Neural-network predictions (not simulated directly):

We ran ML-r2SCAN on monoclinic ordered CdTe₀.₅Se₁.₅ in #9 and found that its mean lattice thermal conductivity with one isotope of each element at 300 K by the Boltzmann equation in r2SCAN is 0.83 W/(m K). We ran ML-r2SCAN on amorphous In₄₄Sb₃₂Se₂₄ (remark: a learned potential made the glass) and found that its static dielectric constant is 31.2. We ran ML-r²SCAN+rVV10 with HSE06 band edges on Fm-3m Al(100) on P-3m1 SrMg2Bi2(10-11) (remark: this method failed a lab check) and found that its electron barrier is 0.71 eV. We ran ML-r²SCAN+rVV10 with HSE06 band edges on the tetragonal XeF₂(101)/trigonal ThCu₂P₂(0001) interface and found that its valence offset (film less substrate) is -2.54 eV. When amorphous As51Mg38Sc11 oxynitride with 9% N is calculated with ML-r2SCAN (remark: a learned potential made the glass), the estimated gap with tail states is 3.18 eV. We ran ML-r²SCAN with HSE06 band edges on V_{O} in triclinic MgAl₂Ge₂O₈ in #2 (in the growth limit that most favours this defect) (remark: further charges may be stable) and found that its formation energy with Fermi level in mid gap is 1.37 eV. When a neutral Rb vacancy in RbNaMg2P2 in P4mm (Rb-rich) is calculated with ML-r²SCAN+rVV10, the formation energy is 2.29 eV. We ran ML-r2SCAN on the TaV₂/Si(001) metal-semiconductor junction, with segregated H and found that its interface energy is 0.21 J/m². When cubic Na₃Tm₁₂N₄Cl in #221 is calculated with ML-r2SCAN, the bulk modulus is 64 GPa. We ran ML-HSE06 + spin-orbit coupling on the AlAsP (P fraction 0.8125)/InGaSb (In fraction 0.0625) interface, strained to GaAs (110) (remark: this method failed a lab check) and found that its hole barrier from the first layer into the second is -2.02 eV. When Cu3Au(111) on MgF2(101) (rutile structure) is calculated with ML-r²SCAN+rVV10 (remark: this method failed a lab check), the work of separation is 0.49 J/m². When monoclinic CoFe₇Si₄O₁₆ in #7 is calculated with ML-r²SCAN+U, with HSE06's ε∞, the static dielectric constant is 9.3. We ran ML-r2SCAN on the (131) surface of VTi2N2 in C2/m and found that its work function is 3.26 eV. We ran ML-r²SCAN+rVV10 on MgSiN₂(010) with an Ag(001) overlayer (remark: this method failed a lab check) and found that its work of separation is 1.01 J/m². When monoclinic TlBO₃ in #15 is calculated with ML-r²SCAN+rVV10, the estimated band gap is 1.36 eV. We ran ML-r2SCAN on monoclinic KYbSe₂O₇·2H₂O in #14 and found that its electron effective mass is 47 electron masses. We ran ML-r2SCAN on hexagonal K₆PbSe₄ (0001) in #186 and found that its surface energy is 0.22 J/m². We ran ML-r2SCAN on the Ti_Al–Al_Ti double antisite in hexagonal Ti₈AlC₄ in #194 (charge: 0) and found that its energy to exchange two nearby atoms is 2.39 eV. We ran ML-HSE06 on triclinic BiP₂S₄ in #1 and found that its estimated band gap is 1.97 eV. When rhombohedral ZrCuO₃ in #148 is calculated with ML-r²SCAN+rVV10, the formation energy is -2.44 eV per atom. We ran ML-r2SCAN on amorphous Zn52Ag48 oxide (remark: a learned potential made the glass) and found that its static dielectric constant is 15.2. When orthorhombic LaPt₂Si (1 1 0) in #62 is calculated with ML-RPBE, the adsorption energy of CO by RPBE is -0.96 eV. When the hexagonal SrIn₂P₂(10-12)/orthorhombic MoO₃(100) interface is calculated with ML-r²SCAN+rVV10 with HSE06 band edges, the valence offset (film less substrate) is 3.15 eV. When orthorhombic Mn₂GeTaSe₆ (1 0 1) in #62 is calculated with ML-r2SCAN, the surface energy is 0.20 J/m².